Surrogate-model predictions for materials that may not exist (not calculations)

1. Ag$_{2}$SrTe$_{2}$ (space group No. 119): ML-r2SCAN and r2SCAN+rVV10 static dielectric constant ε$_{0}$ 16.8